Fr8K4Cd4Se5S5 (space group C2/c); ML-HSE06; electronic permittivity: 4.04
Ga3AsS4(110) slab (space group P-43m); ML-RPBE; adsorption energy of H by RPBE: 0.16 eV
NbS2/monolayer BiOCl; ML-r2SCAN+rVV10; unrelaxed work of separation: 0.22 J/m²
Ta5Mn6Al5Ru8 (space group C222); ML-r2SCAN; energy of formation: -0.47 eV/atom
YPt2/AlN(0001) interface; ML-r2SCAN with HSE06 band edges (remark: this method failed a lab check); electron barrier: 3.08 eV
Zn2Si2AsP3 (space group C2), missing phosphorus atom; ML-r2SCAN with HSE06 band edges (remark: further charges may be stable); transition level above valence band (+1/0): 0.84 eV
Mo3Si on amorphous ZrO2; ML-r2SCAN (remark: a learned potential made the glass; this method failed a lab check); effective work function: 4.07 eV
CrRu2P12(110) slab (space group C2/c); ML-r2SCAN; work function: 5.13 eV
Co2TiSn (space group P6_3/mmc), Co_i migration, path: the easiest; ML-r2SCAN on a learned potential's paths; migration barrier: 0.80 eV
monoclinic TaSe3(10-1) deposited on tetragonal HfO2(100); ML-r2SCAN+rVV10 with HSE06 band edges (remark: this method failed a lab check); electron barrier: 4.21 eV
RbBaAs (space group Pnma); ML-HSE06; estimated band gap: 1.59 eV
MgSi5P2 (space group P-4m2), (100) surface; ML-r2SCAN+rVV10; ionization energy: 4.87 eV